Machine-learning estimates for known or invented materials (not calculations):

[ML-r2SCAN meta-GGA] Rh₂Ga₃ (space group I4/mmm) (remark: probably metallic, and in good metals electrons carry most of the heat): minimum lattice thermal conductivity = 0.92 W/(m K)